Machine-learning estimates, not calculations

formula & symmetry & system & theory & remark & result \\
\hline
wurtzite AlN & P63mc & nearest-neighbor pair of P substituting for Al and Hf in place of one Al atom & estimated HSE06 & shallow levels aren't counted & +1/-1 level relative to the VBM 4.4 eV \\
HfSiO4 & I41/amd & complex of the Lu-on-Si substitution and the Cu_Si substitutional defect at nearest-neighbour separation & estimated HSE06 & shallow levels aren't counted & (0/-1) level measured from the valence band maximum 1.25 eV \\